* a-Si-Ge-Al-Zr-O (cation ratio Si:Ge:Al:Zr = 42:32:16:10): ML-r²SCAN (remark: a learned potential made the glass) zero-frequency dielectric constant 5.8